Estimates, from a fitted model

ML-estimated elastic stiffness constant C33 [GPa]
Eu2Ru 55
Cu₅SiB₂ 230
MnSi₂ 350
BaCrSi2 90
NRb₃ 21
Cr₂LiK₃O₈ 56
In₁₀Ba₄P₁₃ 100
Fe₀.₉₈Mg₀.₀₂CO₃ 130